Neural-network predictions

Calculations on β-Ga2O3(001) contacted by Be5Au with ML-r²SCAN yield a γ_int of -3.07 J/m2.

With ML-r²SCAN, we obtain for ScRe2 on ZnTe(001) a γ_int of 0.58 J/m2.

With ML-r²SCAN, we obtain for MnCu2Al on 4H-SiC(0001) a γ_int of 2.36 J/m2.

With ML-r²SCAN, we obtain for GaSb(001) contacted by C49-TiSi2 a γ_int of 1.06 J/m2.

With ML-r²SCAN, we obtain for Ca2N on CdZnTe2(110) a γ_int of -1.23 J/m2.

With ML-r²SCAN, we obtain for TiRe on GaN(10-10) a γ_int of 0.98 J/m2.

Calculations on VB2 on Si(110), with segregated B with ML-r²SCAN yield a γ_int of 1.24 J/m2.

With ML-r²SCAN, we obtain for MgGa2 on diamond(001) a γ_int of 3.94 J/m2.

With ML-r²SCAN, we obtain for AlGaN2(10-10) contacted by ErAs a γ_int of 1.52 J/m2.

Calculations on BP(001) contacted by ScPd2Ga with ML-r²SCAN yield a γ_int of 0.81 J/m2.

With ML-r²SCAN, we obtain for AlGaN2(0001) contacted by Pd2As a γ_int of 1.41 J/m2.

Calculations on Ga2AsP(001) contacted by Au2Bi with ML-r²SCAN yield a γ_int of 0.52 J/m2.

With ML-r²SCAN, we obtain for AlSb(001) contacted by PtAl2 a γ_int of 0.84 J/m2.

Calculations on CdZnTe2(110) contacted by Sc3In with ML-r²SCAN yield a γ_int of -0.62 J/m2.

Calculations on O-terminated diamond(110) contacted by Ni3B with ML-r²SCAN yield a γ_int of 0.45 J/m2.

With ML-r²SCAN, we obtain for Si(110) contacted by ScNi, with Cl segregation a γ_int of -0.79 J/m2.

With ML-r²SCAN, we obtain for In2AsP(110) contacted by AgZn a γ_int of 0.64 J/m2.

Calculations on Ti5Ge3 on diamond(110) with ML-r²SCAN yield a γ_int of 3.25 J/m2.

With ML-r²SCAN, we obtain for ZnTe(001) contacted by ZrGe2 a γ_int of 0.28 J/m2.

Calculations on GaP(001) contacted by VPt with ML-r²SCAN yield a γ_int of 0.82 J/m2.

With ML-r²SCAN, we obtain for 3C-SiC(001) contacted by YNi3 a γ_int of 1.27 J/m2.

Calculations on F-terminated diamond(111) contacted by Pd2B with ML-r²SCAN yield a γ_int of -4.25 J/m2.

Calculations on Ge(110) contacted by W2B with ML-r²SCAN yield a γ_int of 1.91 J/m2.

With ML-r²SCAN, we obtain for AlN(10-10) contacted by TiPt8 a γ_int of 1.82 J/m2.

With ML-r²SCAN, we obtain for AlGaSb2(001) contacted by GdB6 a γ_int of 0.78 J/m2.

With ML-r²SCAN, we obtain for GaAs(110) contacted by ScIr2 a γ_int of 0.39 J/m2.

With ML-r²SCAN, we obtain for diamond(001) contacted by Hf5Sn3 a γ_int of 3.24 J/m2.

Calculations on PdPb2 on H-terminated diamond(110) with ML-r²SCAN yield a γ_int of -0.45 J/m2.

With ML-r²SCAN, we obtain for CdTe(001) contacted by NbGe2 a γ_int of 1.20 J/m2.

With ML-r²SCAN, we obtain for AlN(0001) contacted by Li a γ_int of 1.26 J/m2.

With ML-r²SCAN, we obtain for O-terminated diamond(110) contacted by PdIn a γ_int of 1.69 J/m2.

Calculations on CrP2 on SiGe(001) with ML-r²SCAN yield a γ_int of 1.28 J/m2.